# Estimates from a network trained on simulations for possibly hypothetical materials

When scandium molybdenum oxide (Sc<sub>2</sub>Mo<sub>3</sub>O<sub>12</sub>) (space group Ia-3d, #230) is calculated with ML-DFT (r2SCAN), the shear modulus G is 26.6 GPa.
We ran ML-DFT (r2SCAN) on barium iron copper germanide (BaFeCu<sub>2</sub>Ge<sub>2</sub>) (space group P-3m1, #164) and found that its shear modulus G is 39.2 GPa.
When ScCuPbSe<sub>2</sub>S (space group Cmcm, #63) is calculated with ML-r2SCAN+rVV10, the shear modulus G is 35.0 GPa.
We ran ML-DFT (r2SCAN) on vanadium molybdenum telluride (VMoTe<sub>4</sub>) (space group P-6m2, #187) and found that its shear modulus G is 18.4 GPa.
When yttrium niobium boride (Y<sub>2</sub>Nb<sub>3</sub>B<sub>6</sub>) (space group I4/mmm, #139) is calculated with ML-DFT (r2SCAN), the shear modulus G is 123 GPa.
We ran ML-r2SCAN+U on strontium cobalt oxide (SrCo<sub>4</sub>O<sub>10</sub>) (space group P-1, #2) and found that its shear modulus G is 58 GPa.
When Co5Ni3 (space group Pn-3m) is calculated with ML-DFT (r2SCAN), the shear modulus G is 92 GPa.
We ran ML-DFT (r2SCAN) on intermetallic Hf<sub>2</sub>Zn<sub>3</sub>Al (space group P6<sub>3</sub>/mmc, #194) and found that its shear modulus G is 84 GPa.
We ran ML-DFT (r2SCAN) on Zn<sub>2</sub>B<sub>3</sub>H<sub>3</sub>PdO<sub>9</sub> (space group P2<sub>1</sub>/c, #14) and found that its shear modulus G is 44.6 GPa.
We ran ML-DFT (r2SCAN) on Gd2W3O12 (space group Pba2) and found that its shear modulus G is 24.0 GPa.
When TiIrZnAl (space group F-43m) is calculated with ML-r2SCAN+rVV10, the shear modulus G is 56 GPa.
We ran ML-DFT (r2SCAN) on Mg2HfO4 (space group I41/a) and found that its shear modulus G is 72 GPa.
We ran ML-DFT (r2SCAN) on intermetallic TaNb<sub>2</sub>Cu<sub>8</sub>Al (space group P3m1, #156) and found that its shear modulus G is 80 GPa.
We ran ML-r2SCAN+rVV10 on intermetallic Ca<sub>2</sub>CuAl (space group Fm-3m, #225) and found that its shear modulus G is 22.6 GPa.
We ran ML-DFT (r2SCAN) on intermetallic SrZn<sub>2</sub>Al<sub>3</sub> (space group P6/mmm, #191) and found that its shear modulus G is 40.5 GPa.
We ran ML-DFT (r2SCAN) on scandium thorium nitride (Sc<sub>11</sub>ThN<sub>12</sub>) (space group C2/m, #12) and found that its shear modulus G is 149 GPa.
When Zr4Se3S (space group Fm-3m) is calculated with ML-r2SCAN+rVV10, the shear modulus G is 40.0 GPa.
When SmZnNi2PdRu10 (space group R3m) is calculated with ML-DFT (r2SCAN), the shear modulus G is 81 GPa.
We ran ML-DFT (r2SCAN) on zirconium indium antimonide (Zr<sub>12</sub>In<sub>3</sub>Sb) (space group C2, #5) and found that its shear modulus G is 44.5 GPa.
When LaGa4Ni2BiS12 (space group P21/m) is calculated with ML-r2SCAN+rVV10, the shear modulus G is 27.8 GPa.
We ran ML-DFT (r2SCAN) on CdCsPO<sub>4</sub> (space group P2<sub>1</sub>/m, #11) and found that its shear modulus G is 12.4 GPa.
We ran ML-r2SCAN+U on lithium iron fluoride (LiFeF<sub>4</sub>) (space group I4<sub>1</sub>md, #109) and found that its shear modulus G is 35.7 GPa.
When calcium gallium selenide (CaGa<sub>2</sub>Se<sub>4</sub>) (space group I-4, #82) is calculated with ML-r2SCAN+rVV10, the shear modulus G is 11.3 GPa.
When H<sub>2</sub>Cu<sub>9</sub> (space group P2<sub>1</sub>/c, #14) is calculated with ML-DFT (r2SCAN), the shear modulus G is 51 GPa.
We ran ML-DFT (PBEsol) on lithium niobium silicide (LiNb<sub>11</sub>Si<sub>24</sub>) (space group C2, #5) and found that its shear modulus G is 136 GPa.
When MgSn<sub>2</sub>Ge<sub>4</sub>TePb<sub>2</sub>Se<sub>8</sub> (space group P-1, #2) is calculated with ML-DFT (r2SCAN), the shear modulus G is 17.2 GPa.
We ran ML-DFT (r2SCAN) on Mn2Pd5In (space group P3m1) and found that its shear modulus G is 51 GPa.
We ran ML-r2SCAN+rVV10 on scandium tin sulfide (Sc<sub>5</sub>Sn<sub>4</sub>S) (space group I4/m, #87) and found that its shear modulus G is 32.4 GPa.
We ran ML-DFT (r2SCAN) on intermetallic Zr<sub>4</sub>NbIn<sub>3</sub> (space group I4/mcm, #140) and found that its shear modulus G is 44.4 GPa.
We ran ML-DFT (r2SCAN) on Li<sub>50</sub>Te<sub>26</sub>PdRh (space group P2<sub>1</sub>, #4) and found that its shear modulus G is 16.2 GPa.
We ran ML-DFT (r2SCAN) on MgNi<sub>4</sub>Sb<sub>2</sub>Pt<sub>12</sub> (space group C2/m, #12) and found that its shear modulus G is 69 GPa.
We ran ML-DFT (r2SCAN) on intermetallic Ca<sub>2</sub>Pd<sub>2</sub>Zn (space group I4/mmm, #139) and found that its shear modulus G is 25.6 GPa.